Calculated results with some random noise added

According to approximate HSE06, a H–F defect pair (H_i–F_O) in romarchite (tin(II) oxide) has an E_bind for F_O^{•} + H_i^{•} ⇌ (F_O–H_i)^{••} (positive if bound) of -0.11 eV.

According to approximate HSE06, a Sn–F defect pair (Sn_In–F_O) in indium gallium zinc oxide (P2/m) (ordered alloy) has an E_bind for neutral defects (positive if bound) of -0.41 eV.

According to approximate HSE06, an In–Au defect pair (In_Si–Au_Si) in diamond cubic elemental silicon has an E_bind for Au_Si^{×} + In_Si′ ⇌ (Au_Si–In_Si)′ (positive if bound) of 0.87 eV.

According to approximate HSE06, a Ta–Ge defect pair (Ta_Zr–Ge_Zr) in m-zirconium(IV) oxide (remark: some electrons of Ge_Zr–Ta_Zr(-2) may be the host's own) has an E_bind for Ge_Zr′′ + Ta_Zr^{×} ⇌ (Ge_Zr–Ta_Zr)′′ (positive if bound) of 0.25 eV.

According to approximate HSE06, a H–vacancy defect pair (H_i–V_B) in boron nitride (F-43m) has an E_bind for V_B′′ + H_i^{•} ⇌ (V_B–H_i)′ (positive if bound) of 6.97 eV.

According to approximate HSE06, a N–F defect pair (N_O–F_O) in disilicon dinitride oxide (Cmc21) (remark: F_O–N_O(-2) has rearranged away from the named sites) has an E_bind for Fermi energy at the conduction band edge (positive if bound) of -0.04 eV.

At the approximate HSE06 level, a H–vacancy defect pair (H_i–V_Hf) in hafnium(IV) silicate (I41/amd) (remark: the host may rearrange around v_Hf–H_i(+1)) shows an E_bind for V_Hf^{×} + H_i^{•} ⇌ (V_Hf–H_i)^{•} (positive if bound) of 1.84 eV.

At the approximate HSE06 level, a Hf–Ge defect pair (Hf_Al–Ge_Al) in α-aluminum(III) oxide shows an E_bind for Ge_Al′ + Hf_Al′ ⇌ (Ge_Al–Hf_Al)′′ (positive if bound) of 1.75 eV.